Estimated by a model fitted to DFT

With estimated r²SCAN+rVV10, we obtain for the cubic PbF₂(111)/trigonal Tm₂O₂S(0001) interface a separation work of 1 J/m2.
With estimated r²SCAN+rVV10, we obtain for the tetragonal CuMnAs(001)/monoclinic Pt₃Si(101̄) interface a separation work of 3.3 J/m2.
Calculations on the cubic RuSe₂(100)/cubic MgAl₂O₄(100) interface with estimated r²SCAN+rVV10 yield a separation work of 1.5 J/m2.
With estimated r²SCAN+rVV10, we obtain for Fm-3m GeTe(110) on Pnma NdScO3(001) a separation work of 1 J/m2.
With estimated r²SCAN+rVV10, we obtain for the cubic VIr₃(100)/tetragonal CaWO₄(101) interface (remark: this method failed a lab check: work of separation) a separation work of 1.1 J/m2.
Calculations on I4/mcm Ta2Ni(110) on C2/c MgGeO3(110) with estimated r²SCAN+rVV10 (remark: this method failed a lab check: work of separation) yield a separation work of 2.4 J/m2.
With estimated r²SCAN+rVV10, we obtain for the orthorhombic W₂C(101)/hexagonal CdBr₂(0001) interface (remark: this method failed a lab check: work of separation) a separation work of 0.7 J/m2.
Calculations on the tetragonal NbGa₃(101)/cubic LaRh₂(111) interface with estimated r²SCAN+rVV10 yield a separation work of 3.2 J/m2.